Properties predicted by machine learning for possibly hypothetical materials (not simulated directly).

crystal	symmetry	functional	result
K2Li6HfTe6	No. 148	ML-r²SCAN+rVV10 shifted to the HSE06 gap	optical absorption coefficient for vertical transitions at a wavelength of 589 nm 0.1 per μm
Rb2PdWS4	Fddd	ML-r²SCAN+rVV10	hole effective mass along [001] 5.2 m0